Estimated by a model fitted to DFT

## ferroelectric orthorhombic HfO2, interstitial K next to interstitial N
ML-HSE06 results
fixed-charge binding energy (q = +3): -0.08 eV